Learned estimates of DFT results for possibly hypothetical materials (not simulated directly)

Q: What does ML-r2SCAN+rVV10 give for amorphous Hf₁₉.₁Al₁₅Mg₂.₆O₆₃.₃ (remark: a learned potential made the glass)?
A: The formation energy is -3.50 eV/atom.

Task: estimate the ML-r2SCAN+rVV10 result for amorphous Si₂₆.₇Ge₄.₇Zr₂O₆₆.₇ (remark: a learned potential made the glass).
Answer: formation energy -2.83 eV/atom

Q: What does ML-r2SCAN give for amorphous tungsten-nickel-calcium (44 at.% W, 41 at.% Ni and 15 at.% Ca) (remark: a learned potential made the glass)?
A: The formation energy is 0.28 eV/atom.

Q: What does ML-r2SCAN+rVV10 give for amorphous germanium-silicon-tellurium-selenium (11 at.% Ge, 20 at.% Si, 17 at.% Te and 52 at.% Se) (remark: a learned potential made the glass)?
A: The formation energy is -0.25 eV/atom.

Task: estimate the ML-r2SCAN result for amorphous molybdenum-tungsten-silicon-boron (48 at.% Mo, 17 at.% W, 8 at.% Si and 27 at.% B) (remark: a learned potential made the glass).
Answer: formation energy 0.00 eV/atom

Task: estimate the ML-r2SCAN+rVV10 result for amorphous Hf₁₄.₅Si₁₃.₄Al₆.₅O₆₅.₆ (remark: a learned potential made the glass).
Answer: formation energy -3.30 eV/atom

Q: What does ML-r2SCAN+rVV10 give for amorphous Al₁₄.₇Si₁₂.₉W₅.₁Ti₁.₄O₆₅.₉ (remark: a learned potential made the glass)?
A: The formation energy is -2.89 eV/atom.

Q: What does ML-r2SCAN+rVV10 give for amorphous Zr₁₇.₄Al₆.₄Ta₅Ti₄.₇O₆₆.₄ (remark: a learned potential made the glass)?
A: The formation energy is -3.43 eV/atom.